Estimates for ideal, clean interfaces

Immm V3B4(001) on Pm-3m TiRe(100) was studied in ML-predicted r²SCAN+rVV10, where its work of separation equals 8.85 J/m².
MnGa(001) on TaB(111) was studied in ML-predicted r²SCAN+rVV10, where its work of separation equals 4.33 J/m².